amorphous P5Ba95 by ML-r2SCAN+rVV10 (remark: a learned potential made the glass) => Young's modulus (Y) 16 GPa
PdCu3Zn (C2/m) by ML-r2SCAN => estimated VBM–CBM gap 0.0 eV
a-Si0.52La0.48O0.898N0.574 by ML-HSE06 (remark: a learned potential made the glass) => estimated E_gap (incl. tail states) 4.0 eV
a-Sb46Se45S9 by ML-r2SCAN+rVV10 (remark: a learned potential made the glass) => dens. 5.2 g/cc
BaMgAl6Si2P10 (#4), V(P) center by ML-r2SCAN+rVV10 with HSE06 band edges (remark: further charges may be stable) => ε(0/+1) − Ev 1.4 eV
a-Sn34Ge41Te25 by ML-r2SCAN+rVV10 (remark: a learned potential made the glass) => formation energy per atom (E_form) 0.1 eV/atom
Ag4Ga (#87), vacancy-mediated Ag self-diffusion, path: the easiest by ML-r2SCAN on a learned potential's paths => migration energy barrier 0.3 eV
V8Fe (#139), (001) surface plane by ML-r2SCAN => work function 3.7 eV